Surrogate-model predictions

- α-Al2O3 in R-3c, Na on Al's site next to Y on Al's site: ML-DFT-HSE06 (remark: shallow levels aren't counted) transition level ε(0/-) measured from the VBM 1.31 eV
- C (carbon) in #227, Ge substitutional paired with interstitial O: ML-predicted DFT-HSE06 binding energy (Ge_C (q = 0) + Oᵢ (q = 0) + h⁺ ⇌ (Ge_C-Oᵢ) (q = +1), positive means attraction) 0.27 eV
- HfO₂ (hafnium oxide) in #29, substitutional In on the Hf site paired with substitutional Ta on the Hf site: ML-estimated DFT-HSE06 binding energy (Fermi level at the host's own trapped hole's level, positive means attraction) -0.01 eV
- anatase TiO2 in I41/amd, F on O's site next to Zr on Ti's site: ML-DFT-HSE06 binding energy (Fermi energy at mid-gap, positive means attraction) -0.09 eV
- MgO (magnesium oxide), Ti diffusing interstitially, 3+ charge state: surrogate DFT-r2SCAN migration barrier 1.62 eV
- 4H-silicon carbide, Ta diffusing interstitially, 3+ charge state: estimated DFT-HSE06 migration barrier 2.29 eV
- GaN (gallium nitride), substitutional Hf on the Ga site paired with interstitial Cu: surrogate DFT-HSE06 binding energy (Hf_Ga (q = +1) + Cuᵢ (q = +2) ⇌ (Hf_Ga-Cuᵢ) (q = +3), positive means attraction) -0.84 eV
- tetragonal tin monoxide, La diffusing interstitially, 3+ charge state: ML-predicted DFT-r2SCAN migration barrier 1.12 eV
- zinc-blende GeSi, substitutional Se on the Si site paired with substitutional Zn on the Ge site, ordered alloy structure: surrogate DFT-HSE06 binding energy (Se_Si (q = +2) + Zn_Ge (q = -2) ⇌ (Se_Si-Zn_Ge) (q = 0), positive means attraction) 1.83 eV
- rutile tin dioxide, substitutional Ta on the Sn site paired with interstitial N: ML-predicted DFT-HSE06 (remark: shallow levels aren't counted) transition level ε(2+/+) measured from the VBM 1.48 eV
- InGaZnO₄ (IGZO) in #10, substitutional Fe on the Ga site paired with interstitial N, ordered alloy structure: ML-estimated DFT-HSE06 binding energy (neutral defects, positive means attraction) 0.44 eV
- 2H-molybdenum disulfide, substitutional N on the S site paired with interstitial Fe: ML-predicted DFT-HSE06 (remark: shallow levels aren't counted) transition level ε(+/0) measured from the VBM 1.03 eV
- GaAs (gallium arsenide), substitutional Sc on the Ga site paired with substitutional Sn on the Ga site: ML-predicted DFT-HSE06 binding energy (Sc_Ga (q = 0) + Sn_Ga (q = +1) ⇌ (Sc_Ga-Sn_Ga) (q = +1), positive means attraction) 0 eV
- AlN (aluminum nitride), substitutional Sr on the Al site paired with substitutional Ti on the Al site: ML-estimated DFT-HSE06 binding energy (Sr_Al (q = 0) + Ti_Al (q = +1) ⇌ (Sr_Al-Ti_Al) (q = +1), positive means attraction) 0.42 eV
- Si (silicon), B substitutional paired with a Lu substitutional: ML-DFT-HSE06 binding energy (B_Si (q = -1) + Lu_Si (q = -1) ⇌ (B_Si-Lu_Si) (q = -2), positive means attraction) 0 eV
- wurtzite ZnO in P63mc, Hf on Zn's site next to Ta on Zn's site: ML-predicted DFT-HSE06 (remark: shallow levels aren't counted) transition level ε(4+/3+) measured from the VBM 1.31 eV
- rhombohedral lanthanum aluminate, substitutional W on the La site paired with a missing O atom: surrogate DFT-HSE06 binding energy (W_La (q = +3) + v_O (q = +2) ⇌ (W_La-v_O) (q = +5), positive means attraction) -0.26 eV
- cuprite cuprous oxide, substitutional Ta on the Cu site paired with interstitial F: estimated DFT-HSE06 binding energy (Ta_Cu (q = +2) + Fᵢ (q = -1) ⇌ (Ta_Cu-Fᵢ) (q = +1), positive means attraction) 1.34 eV
- alpha-quartz germanium dioxide in #152, substitutional Be on the Ge site paired with substitutional Ga on the Ge site: ML-predicted DFT-HSE06 binding energy (Fermi energy at the conduction band edge, positive means attraction) -1.51 eV
- HfZrO₄ (HZO) in #7, substitutional Na on the Hf site paired with substitutional Sr on the Zr site, ordered alloy structure: ML-predicted DFT-HSE06 binding energy (Na_Hf (q = 0) + Sr_Zr (q = 0) ⇌ (Na_Hf-Sr_Zr) (q = 0), positive means attraction) 1.18 eV
- Ge (germanium), Sn substitutional paired with interstitial F: estimated DFT-HSE06 (remark: shallow levels aren't counted) transition level ε(+/-) measured from the VBM 0.12 eV
- InP (indium phosphide), diffusion of the Sr_In-v_In complex, 4- charge state: ML-predicted DFT-r2SCAN migration barrier 2.03 eV
- monoclinic ZrO2 in P21/c, C on O's site next to interstitial Cu: ML-DFT-HSE06 (remark: shallow levels aren't counted) transition level ε(7+/5+) measured from the VBM 2.27 eV
- hafnon (hafnium silicate), substitutional Be on the Hf site paired with substitutional Ti on the Si site: ML-estimated DFT-HSE06 binding energy (Be_Hf (q = -2) + Ti_Si (q = 0) ⇌ (Be_Hf-Ti_Si) (q = -2), positive means attraction) 0.7 eV